Calculated results with some random noise added

polar orthorhombic HfO2, one Si atom in place of a host Hf atom as a nearest neighbour of a single Al atom replacing Hf by approximate HSE06 -> transition level above valence band (-1/-3) 5.27 eV
crystalline InGaZnO4, with Ga and Zn ordered in rows, nearest-neighbour pair of a single F atom replacing O and Sn on the In sublattice by approximate HSE06 -> binding energy (positive if they attract) (Fermi level at the valence band's top) -0.5 eV
wurtzite GaN, P at a site normally held by N immediately neighbouring S on the N sublattice by approximate HSE06 -> binding energy of the +1 complex -0.27 eV
zinc-blende GaAs, Cu on Ga's site next to Si on Ga's site by approximate HSE06 -> transition level below conduction band (0/-1) 1.24 eV
h-BN (P63/mmc), nearest-neighbor pair of a N vacancy and Al substituting for B by approximate HSE06 -> energy released by the reaction Al_B(0) + v_N(0) → Al_B–v_N(0) 3.12 eV
cubic Y2O3, N occupying one O site next to a vacancy left by a missing O atom by approximate HSE06 -> complex binding energy for total charge +1 1.04 eV
sapphire (Al2O3), Zn_Al substitution beside a calcium atom occupying an aluminum site by approximate HSE06 (remark: the host may rearrange around Ca_Al–Zn_Al(+1)) -> transition level below conduction band (+1/0) 7.26 eV
zinc-blende ZnTe, tellurium vacancy paired with a tellurium vacancy by approximate HSE06 (remark: v_Te–v_Te can rearrange into a lower defect) -> position of the +4/+2 level above the VBM 0.02 eV
hexagonal La2O3, hafnium replacing a lanthanum atom by approximate HSE06 -> (+1/-1) level measured from the valence band maximum 4.68 eV
wurtzite AlN, C in place of one N atom next to a V_Al vacancy by approximate HSE06 (remark: C_N–v_Al(+5) can rearrange into a lower defect; C_N–v_Al(+5) may not be converged; C_N–v_Al can rearrange into a lower defect; C_N(+4) may not be converged; v_Al can rearrange into a lower defect) -> complex binding energy, C_N(+4) + v_Al(+1) → C_N–v_Al(+5) 6.77 eV
2H-MoS2 (P63/mmc), vacant sulfur site paired with a missing sulfur atom by approximate HSE06 -> binding energy in the neutral charge state -0.44 eV
diamond, P occupying one C site and S on the C sublattice side by side by approximate HSE06 -> binding energy, neutral complex from neutral partners 0.72 eV
litharge-type SnO, In_Sn-In_Sn pair by approximate HSE06 -> transition level above valence band (-1/-2) 0.31 eV
wurtzite BeO, diffusing Zn interstitials carrying total charge 0 by approximate r2SCAN -> migration barrier (within the (0 0 1) plane) 0.98 eV
CdTe, diffusing Si interstitials in charge state +2, zinc-blende by approximate HSE06 -> migration barrier (in all three dimensions) 0.98 eV
cubic BAs (F-43m), nearest-neighbour configuration of the Be-on-B substitution and Be on the B sublattice by approximate HSE06 -> binding energy of the pair in charge state -2 -0.3 eV
GaP (F-43m), N hopping via vacancies, zinc-blende, on P's site, paired with a vacancy of P, charge +1 by approximate r2SCAN (remark: At the lowest form or the saddle a carrier is only weakly bound, and spreads over much of the supercell) -> migration barrier (in all three dimensions) 2.76 eV
4H-SiC, F_C substitutional defect next to one F atom in an interstitial position by approximate HSE06 (remark: at or just beyond a band edge in HSE06) -> ε(0/-1) measured down from the conduction band edge -0.2 eV
diamond cubic Si, S on Si's site next to interstitial C by approximate HSE06 (remark: S_Si–C_i(0) can rearrange into a lower defect; S_Si–C_i(0) has rearranged away from the named sites; S_Si–C_i can rearrange into a lower defect) -> binding energy when E_F lies at the conduction band's bottom 2.59 eV
β-Ga2O3, Al_Ga-S_O complex by approximate HSE06 (remark: the host may rearrange around Al_Ga–S_O(+4)) -> ε(+4/+2) − E_V 1.22 eV
tetragonal SrTiO3 (I4/mcm), first-neighbour pair formed by Na at a site normally held by Sr and interstitial H by approximate HSE06 (remark: sensitive to the host's soft mode; the perfect host can distort, which the reference lacks) -> neutral-state association energy 3.16 eV
α-quartz SiO2 (P3221), one Cu atom in an interstitial position in the first coordination shell of the S_O substitutional defect by approximate HSE06 (remark: the host may rearrange around S_O–Cu_i(-1); the host may rearrange around Cu_i(-1)) -> Fermi-level-dependent binding energy at the conduction band's bottom 0.32 eV
zinc-blende SiGe, complex of Sb at a Si site and an O_i interstitial, an ordered alloy by approximate HSE06 -> equilibrium binding energy at mid-gap -0.03 eV
CaF2 (Fm-3m), F_i-H_i pair by approximate HSE06 -> binding energy of the pair in charge state +1 0.17 eV